LaYRh2Si2 (P-3m1), (11-21) surface
functional: ML-r²SCAN
direction-averaged surface stress (tensile positive): 1.11 N/m

HgTeO4 (C2/c), (110) surface
functional: ML-r²SCAN
direction-averaged surface stress (tensile positive): -0.17 N/m

(100) ZnAc$_2$BaO$_5$ surface (I4/mcm)
functional: ML-r2SCAN+U
direction-averaged surface stress (tensile positive): 0.16 N/m

Ca3Ta2VO9 (P-3m1), (0001) surface
functional: ML-r2SCAN+U
direction-averaged surface stress (tensile positive): -0.88 N/m

(0001) Ta$_7$PbO$_{19}$ surface (P$\bar{6}$c2)
functional: ML-r²SCAN
direction-averaged surface stress (tensile positive): 1.35 N/m

(001) Ca$_3$SbN$_2$ surface (Pmmn)
functional: ML-r²SCAN
direction-averaged surface stress (tensile positive): 0.88 N/m

HfSe5 (Cmcm), (021) surface
functional: ML-r2SCAN+rVV10
direction-averaged surface stress (tensile positive): 0.01 N/m

Sb4TeSe5 (Pmn21), (100) surface
functional: ML-r2SCAN+rVV10
direction-averaged surface stress (tensile positive): 0.14 N/m

(001) AlSr$_3$P$_3$ surface (Cmce)
functional: ML-r2SCAN+rVV10
direction-averaged surface stress (tensile positive): 0.79 N/m

Ca9Cu2Ni6AsO22 (P3m1), (10-12) surface
functional: ML-r²SCAN
direction-averaged surface stress (tensile positive): 0.81 N/m

(110) ZnLi$_2$GeSe$_2$S$_2$ surface (Fmm2)
functional: ML-r²SCAN
direction-averaged surface stress (tensile positive): 0.15 N/m

(10$\bar{1}$4) GaSnSbS surface (R3m)
functional: ML-r2SCAN+rVV10
direction-averaged surface stress (tensile positive): 0.42 N/m

(131) In$_6$Se$_5$As surface (C2/m)
functional: ML-r²SCAN
direction-averaged surface stress (tensile positive): 1.44 N/m

(110) La$_3$Ge$_2$N$_6$ surface (I4/mmm)
functional: ML-r²SCAN
direction-averaged surface stress (tensile positive): 0.66 N/m

(112) ZnNi surface (P4/mmm)
functional: ML-r²SCAN
direction-averaged surface stress (tensile positive): 2.58 N/m

(101) Zn$_2$Ru$_3$Ba$_5$ surface (I4/mmm)
functional: ML-r²SCAN
direction-averaged surface stress (tensile positive): 0.52 N/m

Sr2GaPdPt (Immm), (001) surface
functional: ML-r²SCAN
direction-averaged surface stress (tensile positive): 1.01 N/m

(001) Ca$_2$Mo$_3$O$_8$ surface (P$\bar{1}$)
functional: ML-r²SCAN
direction-averaged surface stress (tensile positive): -0.84 N/m

(100) Fe$_2$La$_2$Ge$_2$C surface (C2/m)
functional: ML-r²SCAN
direction-averaged surface stress (tensile positive): 0.67 N/m

Sb2CuAl (P4/mmm), (001) surface
functional: ML-r²SCAN
direction-averaged surface stress (tensile positive): 0.93 N/m

La4Hf2Al3In3 (P4/mmm), (102) surface
functional: ML-r²SCAN
direction-averaged surface stress (tensile positive): 0.98 N/m

(001) Ni$_2$CaAs$_2$ surface (I4/mmm)
functional: ML-r²SCAN
direction-averaged surface stress (tensile positive): 1.33 N/m

(001) CrHfSb surface (I4/mmm)
functional: ML-r²SCAN
direction-averaged surface stress (tensile positive): 0.22 N/m

(11$\bar{2}$0) Au$_7$Sn$_8$ZnBa$_8$ surface (R32)
functional: ML-r²SCAN
direction-averaged surface stress (tensile positive): 0.39 N/m